Surrogate-model predictions for materials that may not exist.

monolayer BiOCl on PdTe2; ML-r2SCAN+rVV10 with HSE06 band edges (remark: this method failed a lab check); electron barrier 0.1 eV